Estimates, from a fitted model

Columns: ML-estimated average atomic volume [Å³/atom]; ML-estimated T_m [kelvin]; ML-estimated heat of formation [eV/atom]
LiC2O2F3 | 11.27 423 -1.80
BaMo(TeAs3)2 | 25.2 1158 -0.46
VLaBa2O6 | 16.92 1932 -3.21
Ag4Ni3DyO8 | 12.22 1407 -1.18
W3Pd | 15.51 2388 0.05
Sr2Cr4Cu3MoO14 | 11.29 1694 -2.14
NdNaP2H4GeO7 (P2_1/c, No. 14) | 12.01 896 -1.99
BaN2Co3Br2O10 | 15.08 947 -1.10
SrTm2Sb2 | 29.6 2024 -1.11
Fe2PBrO4 | 14.23 1348 -1.90
Co0.05Fe0.95 | 11.80 1652 0.01
Sn2H6O | 14.57 319 -0.18
NaMnBr3O9 | 14.99 559 -0.50
NaKTeH6Se6 | 20.5 499 -0.36
PbCoGdO5 | 12.65 1606 -1.98
Sr4TiN4 | 18.58 1649 -1.13
Cd2Zr | 21.0 1315 -0.22
ErTaMnOs2S10 | 19.22 1388 -0.94
BaSi2Ag2 | 21.5 1380 -0.30
CuEu2H4Se2O12 (P2_1/c, No. 14) | 11.82 903 -1.63
Ta4Cu3CaO12 | 11.60 1743 -2.58
AgNaH4N5O7 | 11.22 438 -0.37
Rh5AuHo6 | 20.1 1738 -0.86
Cu2PClO4 (P2_1/m, No. 11) | 13.07 1112 -1.58